Output of a DFT surrogate for materials that may not exist (not first-principles results)

Calculations on ZrTi9Pb2C7 (I-4m2) with ML-r2SCAN meta-GGA yield a Drude plasma energy ħΩ_p of 2.97 eV.
With ML-HSE06 hybrid DFT, we obtain for Zr(NO3)2·2H2O (P21/c) an optical permittivity ε_opt of 2.66.
Calculations on TeBiHf6Si8O32 (Cm) with ML-r2SCAN meta-GGA yield an estimated E_g of 0.76 eV.
Calculations on Mg(0001) on SrF2(110) (fluorite structure) with ML-r2SCAN+rVV10 with HSE06 band edges yield an n-type Schottky barrier of 2.37 eV.
Calculations on the CaI2(0001)/SrO2(001) interface with ML-r2SCAN+rVV10 with HSE06 band edges yield a valence band lineup (CaI2 measured from SrO2) of -0.83 eV.
Calculations on amorphous Al65Si16Ta14Ti5 oxide with ML-r2SCAN meta-GGA (remark: a learned potential made the glass) yield an estimated E_gap (incl. tail states) of 3.46 eV.
Calculations on Cmcm YSi(001) on Pbam PbZrO3(001) with ML-r2SCAN+rVV10 with HSE06 band edges (remark: this method failed a lab check) yield an n-type Schottky barrier of 0.30 eV.
With ML-r2SCAN+U, we obtain for TaGaZn2O6 (R3) an estimated E_g of 3.81 eV.
Calculations on GaSbO4 (I4_1md) with ML-r2SCAN, quasi-harmonic to first order yield an α_V/3 at 300 K (r2SCAN) of 4.9 10⁻⁶/K.
With ML-r2SCAN meta-GGA, we obtain for melt-quenched amorphous Si0.46Y0.42Al0.12O0.865N0.577 (remark: a learned potential made the glass) a ΔE_form of -2.54 eV atom⁻¹.
Calculations on ScOF (P4/mmm) with ML-r2SCAN meta-GGA yield an ε_elec from r2SCAN of 3.54.
With ML-r2SCAN+rVV10, we obtain for monolayer phosphorene on Re(0001) an unrelaxed interfacial cleavage energy of 3.81 J m-2.
Calculations on the (001) surface of GeHfSe3 (P21/c) with ML-r2SCAN+rVV10 yield an IP of 5.53 eV.
Calculations on KGaBiSbS6 (R3) with ML-r2SCAN+rVV10 yield a conduction-band effective mass of 0.68 mₑ.
With ML-r2SCAN meta-GGA, we obtain for the a-SiO2/a-HfO2 interface with Ca–Ga oxide interlayer (cation ratio 75:25) (remark: a learned potential made the glass; this method failed a lab check; the HfO2 is largely crystalline) a threshold voltage shift of -0.661 V.
Calculations on a-Fe66B29P5 with ML-r2SCAN meta-GGA (remark: a learned potential made the glass) yield a mass density (ρ) of 7.00 g/cm^3.